Estimates, from a fitted model

# ML-estimated photoemission threshold [eV]; ML-estimated melting temperature T_m [K]; ML-estimated Debye temperature [K]; ML-estimated coefficient of thermal conductivity [W/(cm K)]
BiAg₃Se₃ = 5.29 825 130 0.0024
GeH₆CBr₃N = 6.24 422 170 0.010
K₃Sb₂I₉ = 5.93 772 120 0.0034
MgGeP2 = 5.72 1318 400 0.21
HfBr₃ = 5.66 870 130 0.062
ZnSr₂SbN = 3.29 1415 260 0.019
K₁.₆Cs₂.₄CdCl₆ = 6.75 862 160 0.0057
ZrOSe = 6.58 1999 360 0.049
K₃Si₄AgSe₄N₄ = 5.14 1069 260 0.017
Li₁₂Ba₃Se₈S = 5.31 1456 300 0.022
Li₃B₂I₉ = 6.69 470 110 0.009
ZrS₁.₅₇O₀.₄₃ = 7.09 1790 320 0.044
MgS₃ = 6.40 895 340 0.029
Zn₁.₂₁Sn₀.₇₉N₂ = 5.55 1620 460 0.23
CuBSN = 5.57 1083 400 0.08
AgMgTeF = 5.57 1198 210 0.010